Surrogate-model predictions

surrogate r2SCAN+rVV10 predicts that cubic Nb(110) grown on cubic K2SnCl6(110) (remark: this method failed a lab check: work of separation) has an ideal work of separation (W_sep) of 1.76 J m⁻².
surrogate r2SCAN+rVV10 gives cubic BaNbO3(111) grown on HfO2(011) (Pbca) (remark: this method failed a lab check: work of separation) an ideal work of separation (W_sep) of 2.13 J m⁻².
surrogate r2SCAN+rVV10 predicts that cubic GaAs(110) grown on tetragonal AgAuF4(110) has an ideal work of separation (W_sep) of 0.78 J m⁻².
surrogate r2SCAN+rVV10 gives Fm-3m ZrO2(111) on Cmce LaOS(201) an ideal work of separation (W_sep) of 0.97 J m⁻².
surrogate r2SCAN+rVV10 gives cubic Au(110) grown on monoclinic CuAl(001) an ideal work of separation (W_sep) of 2.85 J m⁻².
surrogate r2SCAN+rVV10 predicts that I41/amd WB(001) on Pm-3m YPd3(110) has an ideal work of separation (W_sep) of 3.43 J m⁻².
surrogate r2SCAN+rVV10 gives cubic Ta(110) grown on monoclinic Gd3BiO3(20-1) (remark: this method failed a lab check: work of separation) an ideal work of separation (W_sep) of 2.87 J m⁻².
surrogate r2SCAN+rVV10 gives cubic RbAu(110) grown on tetragonal BaTiO3(100) an ideal work of separation (W_sep) of 0.87 J m⁻².
surrogate r2SCAN+rVV10 gives tetragonal Sr2Nb5O9(001) grown on monoclinic Pt6Si5(001) an ideal work of separation (W_sep) of 1.7 J m⁻².
surrogate r2SCAN+rVV10 gives rhombohedral KTbS2(10-14) grown on monoclinic Te2O5(001) an ideal work of separation (W_sep) of 0.56 J m⁻².
surrogate r2SCAN+rVV10 predicts that Fd-3m SrPd2(111) on P63/mmc Ti2GaC(0001) has an ideal work of separation (W_sep) of 2.73 J m⁻².
surrogate r2SCAN+rVV10 gives rhombohedral MoB2(10-14) grown on tetragonal Ir3Si(110) an ideal work of separation (W_sep) of 4.8 J m⁻².
surrogate r2SCAN+rVV10 predicts that P4/mmm TiAl(001) on Fd-3m SrPd2(111) has an ideal work of separation (W_sep) of 2.57 J m⁻².
surrogate r2SCAN+rVV10 predicts that cubic Ni3Si(111) grown on rhombohedral ZnPdF6(0001) (remark: this method failed a lab check: work of separation) has an ideal work of separation (W_sep) of 2.68 J m⁻².
surrogate r2SCAN+rVV10 gives hexagonal ZrB2(10-11) grown on cubic SnTe(110) (remark: this method failed a lab check: work of separation) an ideal work of separation (W_sep) of 1.51 J m⁻².
surrogate r2SCAN+rVV10 predicts that trigonal La2O2S(0001) grown on tetragonal Ba2CaWO6(101) has an ideal work of separation (W_sep) of 0.92 J m⁻².
surrogate r2SCAN+rVV10 predicts that hexagonal Ti2AlN(0001) grown on cubic ThP(100) has an ideal work of separation (W_sep) of 2.93 J m⁻².
surrogate r2SCAN+rVV10 predicts that cubic YbIn(111) grown on cubic Cu(100) has an ideal work of separation (W_sep) of 2.59 J m⁻².
surrogate r2SCAN+rVV10 gives cubic V(111) grown on hexagonal Ti(0001) an ideal work of separation (W_sep) of 4.37 J m⁻².
surrogate r2SCAN+rVV10 predicts that tetragonal Zr5Te4(100) grown on cubic PtIn2(110) has an ideal work of separation (W_sep) of 0.92 J m⁻².
surrogate r2SCAN+rVV10 gives cubic Ni3Si(100) grown on tetragonal Zr9S2(001) an ideal work of separation (W_sep) of 4.57 J m⁻².
surrogate r2SCAN+rVV10 predicts that La(001) on GeO2(0001) (quartz structure) (remark: this method failed a lab check: a work of adhesion's change between two substrates) has a separation work of 2.23 J m⁻².
surrogate r2SCAN+rVV10 predicts that monoclinic ZrSe3(001) grown on tetragonal KrF2(101) has an ideal work of separation (W_sep) of 0.22 J m⁻².
surrogate r2SCAN+rVV10 gives P42/mnm TiO2(101) on I41/amd NbBO4(110) an ideal work of separation (W_sep) of 1.72 J m⁻².